# Surrogate-model predictions for real and hypothetical materials (not simulated directly)

When Ca₅BaO₆ [No. 12] is calculated with ML-r2SCAN+rVV10, the conduction-band effective mass is 0.63 m₀.